Estimates for ideal, clean interfaces

When Pnma NiSi(001) on Pmmn Cu3Al(001) is calculated with ML-estimated r2SCAN+rVV10, the work of separation per unit area is 2.88 J m-2. When spinel ZnCr2O4(100) on orthorhombic BaSiN2(010) is calculated with ML-estimated r2SCAN+rVV10, the work of separation per unit area is 1.09 J m-2. When hexagonal Sc2O2S(0001) on cubic Mg3NF3(100) is calculated with ML-estimated r2SCAN+rVV10, the work of separation per unit area is 0.91 J m-2. We ran ML-estimated r2SCAN+rVV10 on fcc Pt(100) on orthorhombic Na2PtO2(010) (remark: this method failed a lab check: work of separation) and found that its work of separation per unit area is 1.71 J m-2.